Calculated results with some random noise added

monoclinic HfO2 in P21/c, Sn on Hf's site next to Sn on Hf's site by approximate HSE06 hybrid DFT => binding energy (positive if they attract) (Sn_Hf(0) + Sn_Hf(0) → Sn_Hf–Sn_Hf(0)) -0.19 eV